Machine-learning estimates, not calculations

At the ML-estimated HSE06 level, an interstitial Na atom adjacent to the B-on-Hf substitution in monoclinic HfO2 in P21/c shows a binding energy associated with B_Hf(-2) + Na_i(+1) → B_Hf–Na_i(-1) of 1.77 eV.